Within ML-DD-RSH-CAM, Mo substituting for As (Mo_As) in AlAs in F-43m, #216 (remark: further charges may be stable) is found to have a (0/1-) charge transition level above the VBM of 1.48 eV. Interstitial N (N_i) in Mg2GaPN4 in Pmn21, #31 was studied in ML-DFT-HSE06 (remark: further charges may be stable), where its (0/1-) charge transition level above the VBM equals 2.34 eV. Within ML-r2SCAN with HSE06 band edges, In on Si's site in MoSi2 in P6222 (remark: further charges may be stable) is found to have a (0/1-) charge transition level above the VBM of 0.00 eV. Mn substituting for Ta (Mn_Ta) in M-TbTaO4 was studied in ML-r2SCAN with HSE06 band edges (remark: further charges may be stable; 4f levels left out), where its (0/1-) charge transition level above the VBM equals 1.75 eV. Within ML-DFT-HSE06, Cu vacancy in Cu3VTeS3 in R3m (remark: further charges may be stable) is found to have a (0/1-) charge transition level above the VBM of 0.08 eV. N substituting for O (N_O) in Pt(TeO3)2 in P21/c, #14 was studied in ML-r2SCAN with HSE06 band edges (remark: further charges may be stable), where its (0/1-) charge transition level above the VBM equals 2.02 eV. Si substituting for Sb (Si_Sb) in ScPdSb in F-43m, #216 was studied in ML-DFT-HSE06 (remark: further charges may be stable), where its (0/1-) charge transition level above the VBM equals 0.00 eV. Y on Hg's site in Cu2HgSiTe2Se2 in C2 was studied in ML-r2SCAN+rVV10 with HSE06 band edges (remark: further charges may be stable), where its (0/1-) charge transition level above the VBM equals 0.91 eV. Within ML-r2SCAN with HSE06 band edges, Cr substituting for Mg (Cr_Mg) in Mg2TiSe4 in C2/m, #12 (remark: further charges may be stable) is found to have a (0/1-) charge transition level above the VBM of 1.01 eV. Li substituting for Sr (Li_Sr) in SrMg3SiN4 in I41/a, #88 was studied in ML-r2SCAN with HSE06 band edges (remark: further charges may be stable), where its (0/1-) charge transition level above the VBM equals 0.60 eV. Within ML-DFT-HSE06, Sn substituting for In (Sn_In) in Cu2InGaS4 in I-4, #82 (remark: further charges may be stable) is found to have a (0/1-) charge transition level above the VBM of 1.56 eV. N substituting for O (N_O) in YOF in R-3m, #166 was studied in ML-r2SCAN with HSE06 band edges (remark: further charges may be stable), where its (0/1-) charge transition level above the VBM equals 2.44 eV.